# ML estimates for real and hypothetical materials (not first-principles results)

When non-crystalline Si10As9Sb11Se70 is calculated with an ML model of a learned potential, the density is 4.16 g/cm³. We ran ML-hybrid DFT (HSE06) on SrMg5Sn3N8 (space group No. 1) and found that its predicted bandgap energy is 2.21 eV.